Surrogate-model predictions for possibly hypothetical materials

Within ML-r²SCAN, Li2MgO6Os (R-3, rhombohedral) is found to have an estimated band gap of 1.3 eV.
TaNbGe4 (C2/m) was studied in ML-r²SCAN, where its estimated band gap equals 0.0 eV.
Au3InPb7Sb21Y28 (C2/m, monoclinic) was studied in ML-r²SCAN, where its estimated band gap equals 0.0 eV.
Within ML-r²SCAN, O22PaV3W4 (P21, monoclinic) is found to have an estimated band gap of 2.2 eV.